Estimated by a model fitted to DFT

Task: estimate the ML-r2SCAN+rVV10 result for P63/mmc Zr(10-10) on Fm-3m NiSi2(111).
Answer: work of separation 3.66 J/m^2

Task: estimate the ML-r2SCAN+rVV10 result for the tetragonal Nb<sub>5</sub>Te<sub>4</sub>(110)/tetragonal FePd(001) interface.
Answer: work of separation 2.16 J/m^2

Q: What does ML-r2SCAN+rVV10 give for the orthorhombic Nb<sub>2</sub>C(100)/trigonal Ti<sub>6</sub>O(10-10) interface?
A: The work of separation is 4.67 J/m^2.

Task: estimate the ML-r2SCAN+rVV10 result for the tetragonal FePd(101)/hexagonal BeO(0001)B interface (remark: this method failed a lab check: work of separation).
Answer: work of separation 1.28 J/m^2

Task: estimate the ML-r2SCAN+rVV10 result for Pm-3m YPd3(100) on P4/nmm BaHI(001) (remark: this method failed a lab check: work of separation).
Answer: work of separation 0.88 J/m^2

Q: What does ML-r2SCAN+rVV10 give for the delafossite PtCoO<sub>2</sub>(01-12)/orthorhombic Ag<sub>2</sub>GeS<sub>3</sub>(110) interface (remark: this method failed a lab check: work of separation)?
A: The work of separation is 1.23 J/m^2.

Task: estimate the ML-r2SCAN+rVV10 result for the hexagonal Tc(10-10)/tetragonal Pd<sub>4</sub>S(100) interface.
Answer: work of separation 4.1 J/m^2

Q: What does ML-r2SCAN+rVV10 give for Ir(001) in contact with BeO(11−20) (wurtzite structure) (remark: this method failed a lab check: a work of adhesion's change between two substrates)?
A: The work of separation is 1.09 J/m^2.

Q: What does ML-r2SCAN+rVV10 give for the rhombohedral Sr<sub>3</sub>P<sub>2</sub>O<sub>8</sub>(01-12)/α-Cr<sub>2</sub>O<sub>3</sub>(01-12) interface?
A: The work of separation is 0.89 J/m^2.

Q: What does ML-r2SCAN+rVV10 give for Fd-3m HfMo2(111) on Pm-3m KHgF3(110) (remark: this method failed a lab check: work of separation)?
A: The work of separation is 4 J/m^2.

Q: What does ML-r2SCAN+rVV10 give for Pm-3m ScPt3(100) on Fd-3m Si(100) (remark: this method failed a lab check: work of separation)?
A: The work of separation is 5.25 J/m^2.

Q: What does ML-r2SCAN+rVV10 give for the tetragonal NbP(001)/orthorhombic HfSi(110) interface?
A: The work of separation is 3.46 J/m^2.

Q: What does ML-r2SCAN+rVV10 give for Cu<sub>3</sub>Au(111) in contact with Ni<sub>2</sub>B(112) (CuAl2 structure) (remark: this method has passed no lab check, and failed one on pairs that react)?
A: The work of separation is 3.46 J/m^2.

Task: estimate the ML-r2SCAN+rVV10 result for Cu(001) in contact with Pd<sub>2</sub>Si(0001) (Fe2P structure) (remark: this method has passed no lab check, and failed one on pairs that react).
Answer: work of separation 2.85 J/m^2

Task: estimate the ML-r2SCAN+rVV10 result for the TiO<sub>2</sub>(101) [I4<sub>1</sub>/amd]/cubic CuCl(110) interface.
Answer: work of separation 0.69 J/m^2

Task: estimate the ML-r2SCAN+rVV10 result for the tetragonal Hf<sub>2</sub>Si(001)/cubic ZrRu(100) interface.
Answer: work of separation 5.83 J/m^2

Task: estimate the ML-r2SCAN+rVV10 result for the orthorhombic Ru<sub>5</sub>Si<sub>3</sub>(110)/cubic Mg<sub>2</sub>Ge(111) interface (remark: this method failed a lab check: work of separation).
Answer: work of separation 2.52 J/m^2

Q: What does ML-r2SCAN+rVV10 give for the cubic PrB<sub>6</sub>(111)/hexagonal SrAg<sub>5</sub>(0001) interface?
A: The work of separation is 1.69 J/m^2.

Q: What does ML-r2SCAN+rVV10 give for the hexagonal NdGa<sub>2</sub>(0001)/cubic YB<sub>12</sub>(100) interface?
A: The work of separation is 3.11 J/m^2.

Q: What does ML-r2SCAN+rVV10 give for the tetragonal Sn(110)/α2-Ti<sub>3</sub>Al(10-10) interface?
A: The work of separation is 2.92 J/m^2.

Q: What does ML-r2SCAN+rVV10 give for the cubic TaC(100)/fcc Ag(100) interface?
A: The work of separation is 1.74 J/m^2.

Task: estimate the ML-r2SCAN+rVV10 result for Fm-3m Cu(111) on Pm-3m NbRh3(100).
Answer: work of separation 4.04 J/m^2

Task: estimate the ML-r2SCAN+rVV10 result for the rhombohedral Sb(0001)/hexagonal CdS(0001)A interface (remark: this method failed a lab check: work of separation).
Answer: work of separation 0.34 J/m^2

Q: What does ML-r2SCAN+rVV10 give for Fm-3m NiSi2(110) on Fm-3m Rh(100)?
A: The work of separation is 4.68 J/m^2.

Task: estimate the ML-r2SCAN+rVV10 result for the cubic TiIr<sub>3</sub>(111)/1T-PdTe<sub>2</sub>(0001) interface.
Answer: work of separation 2.36 J/m^2

Q: What does ML-r2SCAN+rVV10 give for Sb(0001) in contact with HfGeO<sub>4</sub>(112) (scheelite structure) (remark: this method failed a lab check: a work of adhesion's change between two substrates)?
A: The work of separation is 0.42 J/m^2.

Q: What does ML-r2SCAN+rVV10 give for Cmcm ScSi(010) on I4/m Zr5Te4(100)?
A: The work of separation is 0.99 J/m^2.

Q: What does ML-r2SCAN+rVV10 give for P42/mnm MoO2(001) on P-3m1 MgBe2N2(0001) (remark: this method failed a lab check: work of separation)?
A: The work of separation is 1.52 J/m^2.

Q: What does ML-r2SCAN+rVV10 give for the hexagonal AuSn(10-10)/orthorhombic Sr<sub>2</sub>Sn(001) interface (remark: this method failed a lab check: work of separation)?
A: The work of separation is 1.49 J/m^2.

Task: estimate the ML-r2SCAN+rVV10 result for the bcc Nb(111)/tetragonal Ni<sub>2</sub>B(211) interface.
Answer: work of separation 4.37 J/m^2

Task: estimate the ML-r2SCAN+rVV10 result for the orthorhombic TiSi(110)/cubic ScPt<sub>3</sub>(100) interface.
Answer: work of separation 3.94 J/m^2

Task: estimate the ML-r2SCAN+rVV10 result for the TiSi<sub>2</sub>(001) [Cmcm]/orthorhombic BaZnF<sub>4</sub>(010) interface (remark: this method failed a lab check: work of separation).
Answer: work of separation 0.5 J/m^2